ML estimates for real and hypothetical materials.

the MnTiO₃(0001)/CaPtO₃(110) heterointerface was studied in ML-r2SCAN+rVV10 with HSE06 band edges, where its valence offset (film less substrate) equals -0.40 eV.

the AlN(10-10)/AlAs(110) heterointerface was studied in ML-r2SCAN+rVV10 with HSE06 band edges, where its valence offset (film less substrate) equals -2.01 eV.

Within ML-r2SCAN+rVV10 with HSE06 band edges, R3m BaTiO3(11-20) on R-3c Al2O3(0001) is found to have a valence offset (film less substrate) of 0.19 eV.

Within ML-r2SCAN+rVV10 with HSE06 band edges, R-3m Ba3Nb2O8(01-12) on I-4 Cu2ZnSnSe4(100) is found to have a valence offset (film less substrate) of -2.59 eV.

Within ML-r2SCAN+rVV10 with HSE06 band edges, the SnTe(100)/CaO₂(001) heterointerface is found to have a valence offset (film less substrate) of 2.39 eV.

Within ML-r2SCAN+rVV10 with HSE06 band edges, the NiSi₃P₄(100)/Li₃Sb(100) heterointerface is found to have a valence offset (film less substrate) of -0.19 eV.

Within ML-r2SCAN+rVV10 with HSE06 band edges, the tetragonal BaTiO₃(100)/Bi₂O₂S(110) heterointerface is found to have a valence offset (film less substrate) of -1.25 eV.

Within ML-r2SCAN+rVV10 with HSE06 band edges, the Li₂O(111)/LaGaO₃(001) heterointerface is found to have a valence offset (film less substrate) of 1.40 eV.

Within ML-r2SCAN+rVV10 with HSE06 band edges, the Ba₅Nb₄O₁₅(0001)/hexagonal MoTe₂(0001) heterointerface is found to have a valence offset (film less substrate) of -1.16 eV.

the InGaO₃(11-20)/ZnTe(100) heterointerface, coincidence cell 2 was studied in ML-r2SCAN+rVV10 with HSE06 band edges, where its valence offset (film less substrate) equals -2.60 eV.

the AlAs(110)/Sr₄As₂O(001) heterointerface was studied in ML-r2SCAN+rVV10 with HSE06 band edges, where its valence offset (film less substrate) equals -0.50 eV.

Within ML-r2SCAN+rVV10 with HSE06 band edges, the K₂O(111)/RbDyS₂(0001) heterointerface (remark: 4f levels left out) is found to have a valence offset (film less substrate) of 0.73 eV.

Within ML-r2SCAN+rVV10 with HSE06 band edges, the Dy₂O₃(110)/SiO₂(001) [P4₁2₁2] heterointerface (remark: 4f levels left out) is found to have a valence offset (film less substrate) of 1.24 eV.

Within ML-r2SCAN+rVV10 with HSE06 band edges, the CaF₂(110)/La₂SiO₅(010) heterointerface is found to have a valence offset (film less substrate) of -2.75 eV.

the InGaAs₂(112) [zincblende (110)]/cubic GaN(110) heterointerface was studied in ML-r2SCAN+rVV10 with HSE06 band edges, where its valence offset (film less substrate) equals 1.75 eV.

Within ML-r2SCAN+rVV10 with HSE06 band edges, P-3m1 Li2CeP2(0001) on P213 RuGe(100) is found to have a valence offset (film less substrate) of -0.79 eV.

the Ba₂ZnSb₂(010)/ferroelectric orthorhombic ZrO₂(100) heterointerface was studied in ML-r2SCAN+rVV10 with HSE06 band edges, where its valence offset (film less substrate) equals 4.29 eV.

Fm-3m PbSe(100) on I-42d CuInS2(103) was studied in ML-r2SCAN+rVV10 with HSE06 band edges, where its valence offset (film less substrate) equals 0.39 eV.

Within ML-r2SCAN+rVV10 with HSE06 band edges, the Bi₂O₂S(021)/CaPtO₃(110) heterointerface is found to have a valence offset (film less substrate) of -0.11 eV.

Within ML-r2SCAN+rVV10 with HSE06 band edges, Fm-3m CsH(100) on P-4m2 InGaAs2(100) [zincblende (110)] is found to have a valence offset (film less substrate) of -0.66 eV.

the AlAs(111)A/SrIn₂P₂(10-10) heterointerface was studied in ML-r2SCAN+rVV10 with HSE06 band edges, where its valence offset (film less substrate) equals -1.48 eV.

Within ML-r2SCAN+rVV10 with HSE06 band edges, the SrO(100)/BAsO₄(100) heterointerface, coincidence cell 2 is found to have a valence offset (film less substrate) of 5.08 eV.

Within ML-r2SCAN+rVV10 with HSE06 band edges, Fm-3m GeTe(111) on Fm-3m SrF2(110) is found to have a valence offset (film less substrate) of 5.04 eV.

Within ML-r2SCAN+rVV10 with HSE06 band edges, the La₂Si₂O₇(011)/SrCuAs(10-10) heterointerface is found to have a valence offset (film less substrate) of -4.08 eV.